Estimates for ideal, clean interfaces

## Pm-3m HoTl(100) on Fm-3m CaF2(110)
ML-r2SCAN+rVV10 results
remark: this method failed a lab check: work of separation
work of interfacial separation: 1.2 J/m^2

## film of CdUO<sub>4</sub>(010) on Ba<sub>2</sub>ZrS<sub>4</sub>(001)
ML-r2SCAN+rVV10 results
work of interfacial separation: 0.6 J/m^2

## film of LuS(100) on CuAlSe<sub>2</sub>(110)
ML-r2SCAN+rVV10 results
remark: this method failed a lab check: work of separation
work of interfacial separation: 1 J/m^2

## film of Ag<sub>3</sub>Sn(100) on BaMg<sub>2</sub>P<sub>2</sub>(0001)
ML-r2SCAN+rVV10 results
remark: this method failed a lab check: work of separation
work of interfacial separation: 1 J/m^2

## P-31c Ti6O(10-10) on Fm-3m PaN(100)
ML-r2SCAN+rVV10 results
work of interfacial separation: 3.9 J/m^2

## film of Pa(101) on YSb(100)
ML-r2SCAN+rVV10 results
work of interfacial separation: 2 J/m^2

## I4/mmm Ca4As2O(001) on I213 Hg3S2Cl2(100)
ML-r2SCAN+rVV10 results
work of interfacial separation: 1.4 J/m^2

## film of AlB<sub>2</sub>(0001) on Sr<sub>3</sub>BiN(100)
ML-r2SCAN+rVV10 results
remark: this method failed a lab check: work of separation
work of interfacial separation: 1.5 J/m^2

## Sc(0001)/ZnF<sub>2</sub>(110) interface
ML-r2SCAN+rVV10 results
remark: this method failed a lab check: a work of adhesion's change between two substrates
work of separation (WoS): 3 J/m^2

## film of Sn(110) on CuAlTe<sub>2</sub>(110)
ML-r2SCAN+rVV10 results
remark: this method failed a lab check: work of separation
work of interfacial separation: 0.7 J/m^2

## film of Nb<sub>2</sub>AlC(0001) on RuO<sub>2</sub>(101)
ML-r2SCAN+rVV10 results
work of interfacial separation: 5.3 J/m^2

## I-42m Cu2ZnSiTe4(001) on Fm-3m CoO(100)
ML-r2SCAN+rVV10 results
work of interfacial separation: 0.9 J/m^2

## film of Sc<sub>5</sub>Si<sub>3</sub>(0001) on Zr<sub>3</sub>AlN(001)
ML-r2SCAN+rVV10 results
work of interfacial separation: 2.7 J/m^2

## film of MgCN<sub>2</sub>(01-12) on Ca<sub>4</sub>Bi<sub>2</sub>O(001)
ML-r2SCAN+rVV10 results
work of interfacial separation: 0.5 J/m^2

## P63/mmc Tc(10-10) on Pbam Ru5Si3(110)
ML-r2SCAN+rVV10 results
work of interfacial separation: 4.8 J/m^2

## film of PdCoO<sub>2</sub>(01-12) on PtSb(10-10)
ML-r2SCAN+rVV10 results
work of interfacial separation: 1.1 J/m^2

## film of Gd<sub>3</sub>NbO<sub>7</sub>(100) on LiO(11-20)
ML-r2SCAN+rVV10 results
work of interfacial separation: 1.6 J/m^2

## film of Cu<sub>3</sub>Ge(100) on TaNi<sub>2</sub>(110)
ML-r2SCAN+rVV10 results
work of interfacial separation: 3.7 J/m^2

## film of PtSn<sub>2</sub>(111) on Ga(001)
ML-r2SCAN+rVV10 results
work of interfacial separation: 1.2 J/m^2

## Sn(100)/ZrSi(210) interface
ML-r2SCAN+rVV10 results
remark: this method has passed no lab check, and failed one on pairs that react
work of separation (WoS): 1.6 J/m^2

## film of NiB(111) on tetragonal ZrO<sub>2</sub>(001)
ML-r2SCAN+rVV10 results
remark: this method failed a lab check: work of separation
work of interfacial separation: 0.8 J/m^2

## film of InGaN<sub>2</sub>(110) [wurtzite (10-10)] on SrMg<sub>2</sub>As<sub>2</sub>(10-11)
ML-r2SCAN+rVV10 results
work of interfacial separation: 1.3 J/m^2

## film of WB(001) on TlSbTe<sub>2</sub>(11-20)
ML-r2SCAN+rVV10 results
remark: this method failed a lab check: work of separation
work of interfacial separation: 1.3 J/m^2

## film of Pd<sub>3</sub>B(001) on TiW(110) [bcc (110)]
ML-r2SCAN+rVV10 results
work of interfacial separation: 4.4 J/m^2

## film of Os(10-10) on PdGe(111)
ML-r2SCAN+rVV10 results
work of interfacial separation: 3.9 J/m^2

## film of 6H SiC(0001)B on CaH<sub>2</sub>(001)
ML-r2SCAN+rVV10 results
work of interfacial separation: 2 J/m^2

## P-6m2 NbN(10-12) on Pbcn Mo2C(101)
ML-r2SCAN+rVV10 results
work of interfacial separation: 4.8 J/m^2

## film of ScB<sub>2</sub>(10-11) on Ta<sub>2</sub>C(0001)
ML-r2SCAN+rVV10 results
work of interfacial separation: 4.3 J/m^2

## Pm-3m TmIn3(110) on P4/mmm FePt(001)
ML-r2SCAN+rVV10 results
work of interfacial separation: 3 J/m^2

## P-6m2 WC(10-10) on Pnma Ca2GeO4(100)
ML-r2SCAN+rVV10 results
remark: this method failed a lab check: work of separation
work of interfacial separation: 0.6 J/m^2

## P63/mmc Nb2GaC(0001) on Fm-3m Pt(100)
ML-r2SCAN+rVV10 results
work of interfacial separation: 6.5 J/m^2

## film of Ir<sub>3</sub>Si<sub>4</sub>(100) on Ru(0001)
ML-r2SCAN+rVV10 results
work of interfacial separation: 4.2 J/m^2